# Surrogate-model predictions for real and hypothetical materials

ML-r²SCAN+rVV10 run on amorphous B64Si36 oxynitride with 50% N (remark: a learned potential made the glass) finished: Young's modulus (Y) = 94 GPa
ML-r2SCAN run on B8 Ir2 Sr1 Tm1 (space group P2) finished: shear modulus of elasticity = 138 GPa
ML-r²SCAN+rVV10 run on As1 La10 P1 Si4 (space group P6mm) finished: shear modulus of elasticity = 25 GPa
ML-r²SCAN with HSE06 band edges run on Ba4 O19 Ta6 (space group I23), titanium incorporated on the tantalum sublattice, under the most favorable growth conditions for the defect (remark: further charges may be stable) finished: defect formation energy E^f for a mid-gap Fermi level = 0.5 eV
ML-r2SCAN run on As1 Ga1 Ti1 (space group C2) finished: shear modulus of elasticity = 70 GPa
ML-r2SCAN run on Cd in Ir at 800 K finished: segregation free energy at grain boundaries (ΔF_seg) = -0.8 eV
ML-r²SCAN+rVV10 run on amorphous Zr45Hf25Ti22Ta8 oxide (remark: a learned potential made the glass) finished: ΔE_form = -3.6 eV atom⁻¹
ML-r2SCAN run on FeHf2InN (space group P4/mmm) finished: Drude plasma frequency = 3.2 eV